crystal & symmetry & system & method & remark & result \\
\hline
Ni$_3$(SeO$_3$)$_3$·H$_2$O(01$\bar{1}$) surface & #2 & from the bulk band edges & ML-HSE06 & - & IP 7.1 eV \\
hexagonal AlN(10$\bar{1}$0) grown on trigonal La$_2$O$_2$Se(0001) & - & - & ML-r2SCAN+rVV10 with HSE06 band edges & - & valence band offset ΔE$_v$ (positive if lower in La$_2$O$_2$Se) -0.7 eV \\
Fe18Co3Ni3Ge4 & Pm-3m & (111) surface & an ML model of the study of adsorption in HSE06+D4 (starting from r2SCAN's structures) & - & F* adsorption energy ΔE$_{ads}$ (hybrid DFT, HSE06+D4) -1.3 eV \\
ZnMgP$_4$ & #22 & - & ML-r2SCAN+rVV10 & - & bulk modulus B$_0$ 63 GPa \\
AlInCu$_2$Te$_4$ & #121 & Fe$_{\mathrm{Cu}}$ defect & ML-r2SCAN+rVV10 with HSE06 band edges & further charges may be stable & (0/-) charge transition level above the VBM 1.4 eV \\
tricopper silicide & #44 & - & ML-r²SCAN & - & G-modulus 60 GPa \\
Bi$_2$Ba$_4$Te & #122 & - & ML-r2SCAN+rVV10 & - & effective mass (holes) 0.6 m0 \\
In$_9$Li$_3$SbAs$_3$Se$_{12}$(10$\bar{1}$) surface & #11 & - & ML-r²SCAN & - & surface energy γ 0.3 J/m² \\
Ti3SiO8 & P4/nmm & (001) surface, from the bulk band edges & ML-HSE06 & - & IP 8.4 eV \\
ScZn$_3$N$_3$ & #166 & 300 K & ML-r²SCAN & - & lattice thermal conductivity without isotope scattering 5 W/mK \\
Ta$_2$LiF$_5$(100) surface & #65 & - & ML-r²SCAN & - & surface energy γ 0.2 J/m² \\
Y$_2$O$_4$ & #152 & - & ML-r²SCAN & - & G-modulus 61 GPa \\